Estimated by a model fitted to DFT

## I4/mcm Co2B(101) on I4/mcm Mo5Si3(110)
ML-r2SCAN+rVV10 results
work of interfacial separation: 4.77 J/m^2

## cubic RuAl(100) deposited on monoclinic ZrTe3(001)
ML-r2SCAN+rVV10 results
work of interfacial separation: 2.98 J/m^2

## cubic ScPd3(110) deposited on cubic MgAl2O4(100)
ML-r2SCAN+rVV10 results
remark: this method failed a lab check: work of separation
work of interfacial separation: 2.62 J/m^2

## cubic TmAu(111) deposited on tetragonal FeGa3(111)
ML-r2SCAN+rVV10 results
remark: this method failed a lab check: work of separation
work of interfacial separation: 2.65 J/m^2

## orthorhombic ScAlO3(110) deposited on trigonal BeF2(10-10)
ML-r2SCAN+rVV10 results
work of interfacial separation: 2.04 J/m^2

## hexagonal Os(10-10) deposited on orthorhombic PtSi(100)
ML-r2SCAN+rVV10 results
work of interfacial separation: 4.11 J/m^2

## triclinic HfZrO4(001) [baddeleyite (001)] deposited on orthorhombic BaI2(100)
ML-r2SCAN+rVV10 results
work of interfacial separation: 0.71 J/m^2

## Fm-3m YSe(100) on Fm-3m LiH(100)
ML-r2SCAN+rVV10 results
remark: this method failed a lab check: work of separation
work of interfacial separation: 0.35 J/m^2